# Approximate values from a learned model for real and hypothetical materials (not simulated directly)

ML-r2SCAN+rVV10 with HSE06 band edges gives ZnRh2O4(110) deposited on K2MgH4(001), lattice match 2 a valence offset (film less substrate) of 0.50 eV.